Ca4ZnSn12Rh2 intermetallic in P-6m2 by ML-r2SCAN, quasi-harmonic to first order => r²SCAN orientation-averaged coefficient of linear thermal expansion at room temperature 17 10⁻⁶/K
iron tetraphosphide (FeP4) in C2/c, vacancy on the phosphorus sublattice by ML-r2SCAN with HSE06 band edges (remark: further charges may be stable) => E(0/−) - E_VBM 1.1 eV
ZrVMn intermetallic in Amm2 by ML-DFT-r2SCAN => bare plasma frequency ω_pl 1.8 eV
zinc metatitanate (ZnTiO3) in P21/c by ML-DFT-r2SCAN => conduction-band effective mass 3 m_0
AlP(100) (F-43m) deposited on CaMoO4(001) (I41/a) by ML-r2SCAN+rVV10 (remark: this method failed a lab check) => ideal work of separation 1.4 J m-2
amorphous W86Ba14 oxynitride with 35% N by ML-DFT-r2SCAN (remark: a learned potential made the glass) => total dielectric constant (electronic + ionic) 15
monolayer GeS on NbS2 by ML-r2SCAN+rVV10 => unrelaxed separation energy per unit area 0.4 J m-2
In0.625Al0.375As/InP on ZnSe(001) by ML-HSE06 with spin–orbit coupling (remark: this method failed a lab check) => conduction band offset ΔE_c (positive if lower in In0.625Al0.375As) -0.1 eV